Estimates, from a fitted model

# ML-estimated index of refraction; ML-estimated average atomic volume [Å³]
K₃PdBr₅ (potassium palladium bromide), 1.77, 33.2
GaH₃O₂.₉₇S₀.₀₃, 1.65, 8.30
Ca₀.₉₅Ba₀.₀₅Cl₂ (calcium barium chloride) (space group Fm3̄m), 1.63, 27.4
NiBrF, 1.90, 17.64
ZrSiS4, 2.59, 21.9
CdNiCl₄ (cadmium nickel chloride), 1.85, 22.7
Hf₀.₄Y₀.₆O₁.₉ (hafnium yttrium oxide), 2.00, 12.90
BaSb, 3.18, 41.2